In place of calculations or measurements, all entries below give a machine-learned model's estimate of what the named method would yield. Some random noise has been added.

The estimated r2SCAN+rVV10 data give the relaxed separation work (lower of the values for leaving the impurity on the film or on the substrate) for the V(110)/polar orthorhombic hafnia-type ZrO2(110) interface after the addition of a sheet density of 8.1e14 Mg atoms per cm² (remark: this method failed a lab check: a work of adhesion's change between two substrates) as 1.55 J/m2.
If estimated r2SCAN is used for an overlayer of Cr(110) on ZnO(10-10) (wurtzite structure) with F at 12.9 atoms per nm² at the buried interface (remark: not checked against measurements), the resulting relaxed interfacial work of separation is 0.4 J/m².
With estimated r2SCAN+rVV10, the separation energy per unit area (after relaxation, impurity kept on the side that minimizes the energy) for the interface between TiN(001) and LaAlO3(11-20) (rhombohedral perovskite structure) containing 0.17 ML of Cl (remark: this method failed a lab check: a work of adhesion's change between two substrates) is 0.9 J/m².
Entry for Fe(110) on rock salt-type HfC(001) with 4.0 atoms/nm² of C trapped beneath the film (remark: not checked against measurements): estimated r2SCAN interfacial work of separation = 3.1 J/m2.
The estimated r2SCAN separation energy per unit area (after relaxation, impurity kept on the side that minimizes the energy) for the interface between Al(111) and tugarinovite-type MoO2(010) containing 12.4 atoms/nm² of F (remark: not checked against measurements) is 1.49 J/m².
Here the relaxed work of separation for the TiN(001)/La-ended X1 oxyorthosilicate-type La2SiO5(010) junction incorporating an amount of Ti equivalent to 0.15 ML (remark: this method failed a lab check: a work of adhesion's change between two substrates) is given by estimated r2SCAN+rVV10 as 1.9 J/m2.
For reference, the estimated r2SCAN work of separation after relaxation for Ta-ended aluminium diboride-type TaB2(0001) coated with Cu(001), with 7.6 O atoms per square nanometre at the boundary (remark: not checked against measurements) is 1.5 J/m2.
The estimated r2SCAN prediction for the interfacial work of separation (both surfaces relaxed, impurity retained by the one that binds it more strongly) of a film of Pb(111) on Nb-ended NbB2(0001) (aluminium diboride structure) with 9.3e14 N atoms per square centimetre at the interface (remark: not checked against measurements) is 0.79 J/m².
The relaxed separation energy per unit area that estimated r2SCAN+rVV10 assigns to Au(111) deposited over 9.2e14 S atoms per square centimetre on Ti-ended PbTiO3(100) (tetragonal perovskite structure) (remark: this method failed a lab check: a work of adhesion's change between two substrates) is about 0.66 J/m2.
For the W(110)/RhSi(001) (FeSi structure) stack with S at a dose of 3.4e14 cm^-2 between the layers (remark: not checked against measurements), we find the estimated r2SCAN relaxed film-substrate work of separation to be 1.5 J/m2.
The estimated r2SCAN+rVV10 value of the relaxed separation work (lower of the values for leaving the impurity on the film or on the substrate) for SiC(11-20) (4H structure) coated with In(101), with a sheet density of 4.7e14 O atoms per cm² at the boundary (remark: this method failed its lab check) is about 2.8 J/m².
The value we adopt for the estimated r2SCAN+rVV10 impurity-modified work of separation of Sn(100) on MoN(0001) (δ-MoN structure) with O at a coverage of 0.25 ML trapped beneath the film (remark: this method has passed no lab check, and failed one on pairs that react) is 1.3 J/m².
